Estimated by a model fitted to DFT

Fm-3m Rh(100) on P4/nmm ZrS(001) by ML-estimated r²SCAN+rVV10 => work of separation 2.73 J/m²
V<sub>3</sub>B<sub>2</sub>(100)/XeF<sub>2</sub>(101) by ML-estimated r²SCAN+rVV10 (remark: this method failed a lab check: work of separation) => work of separation 4.71 J/m²
Pd<sub>2</sub>Si(10-10)/NiGe(011) by ML-estimated r²SCAN+rVV10 => work of separation 2.46 J/m²
Fm-3m Ir(111) on R-3c Al2O3(0001) by ML-estimated r²SCAN+rVV10 (remark: this method failed a lab check: work of separation) => work of separation 1.85 J/m²